Properties predicted by machine learning for known or invented materials:

## Sc3Pt2Al4 [C2/m]
ML-DFT-r2SCAN results
ΔEf: -0.93 eV per atom

## Cu2O5Sr3Te2Y2 [I4/mmm, no. 139]
ML-DFT-r2SCAN results
ΔEf: -2.58 eV per atom